Learned estimates of DFT results (not simulated directly)

compound & space group & theory & net magnetic moment μ [μB per atom] \\
\hline
Ti$_3$MoS & #63 & ML-r²SCAN & 0.000 \\
Mg$_2$ZrAlRh$_8$ & #10 & ML-r²SCAN & 0.001 \\